Output of a DFT surrogate for known or invented materials

Q: What does ML-r2SCAN, averaged at 300 K, over all directions give for ScZn$_3$InAg$_2$Te$_7$ in R3m?
A: The average hole effective mass is 0.58 m_0.

Q: What does ML-r2SCAN+rVV10 give for LaNiSb$_2$ in I4/mmm?
A: The ω$_p$ is 3.66 eV.

Task: estimate the ML-r2SCAN+rVV10 with HSE06 band edges result for the CaI$_2$(0001) [P$\bar{3}$m1]/InSb(111)A [F$\bar{4}$3m] interface.
Answer: band offset VBM(CaI$_2$) − VBM(InSb) -2.88 eV

Task: estimate the ML-r2SCAN meta-GGA result for the (201) surface of SiWN in Cc.
Answer: work function Φ 4.67 eV

Q: What does ML-HSE06 hybrid DFT give for Tl$_5$CuO$_2$Se in P$\bar{1}$?
A: The predicted E$_{gap}$ is 0.71 eV.

Task: estimate the ML-r2SCAN+rVV10 result for BaRh$_4$As$_2$ in P2$_1$/c.
Answer: predicted E$_{gap}$ 0.00 eV

Task: estimate the ML-r2SCAN meta-GGA result for Sc2GeS in R-3m.
Answer: ω$_p$ 2.96 eV

Q: What does ML-r2SCAN+rVV10 give for ScGeTaO6 in P312?
A: The electron band mass is 0.95 m_0.

Task: estimate the ML-r2SCAN+rVV10 result for Fr3CsSm4Ge4S16 in P212121.
Answer: E$_{form}$ -1.48 eV per atom

Task: estimate the ML-HSE06 hybrid DFT result for Ce2Te3 in Ia-3.
Answer: predicted E$_{gap}$ 1.95 eV

Q: What does ML-r2SCAN meta-GGA give for the point defect Vac$_{\mathrm{N}}^{0}$ in Na$_7$CN$_2$ in C2/m (N-rich)?
A: The E$_{form}$ is 1.78 eV.

Q: What does ML-r2SCAN meta-GGA give for Dy$_4$Sc$_4$Ti$_3$PdRu$_{12}$ in P4mm?
A: The electron-phonon resistivity at 300 K is 9.4 uOhm cm.

Task: estimate the ML model of the study of adsorption in HSE06 (starting from r2SCAN's structures) result for the (110) surface of SrRhGeSi2 in I4mm.
Answer: DFT-HSE06 adsorption energy of atomic hydrogen -0.41 eV

Q: What does ML-r2SCAN+rVV10 with HSE06 band edges give for the MgTe(11$\bar{2}$0) [P6$_3$mc]/RbBr(100) [Fm$\bar{3}$m] interface?
A: The band offset VBM(MgTe) − VBM(RbBr) is 1.84 eV.

Task: estimate the ML-r2SCAN meta-GGA result for amorphous B$_{13}$Co$_{79}$Zr$_8$ (remark: a learned potential made the glass; the modulus is about 15% above a fully relaxed glass's).
Answer: Young's modulus of elasticity 156 GPa

Q: What does ML-r2SCAN meta-GGA give for the Hf–Sn antisite pair in Sc$_2$Hf$_2$Sn$_2$N in I4/mmm (charge: 0)?
A: The energy required to interchange two atoms on nearby lattice sites is 3.49 eV.